Estimated by a model fitted to DFT

We ran estimated r²SCAN+rVV10 on orthorhombic YGe3(001) on a cubic Cs2GeF6(111) substrate (remark: this method failed a lab check: work of separation) and found that its separation work is 0.44 J m-2.
We ran estimated r²SCAN+rVV10 on antiperovskite Ti3AlN(110) on a cubic BAs(110) substrate (remark: this method failed a lab check: work of separation) and found that its separation work is 3.35 J m-2.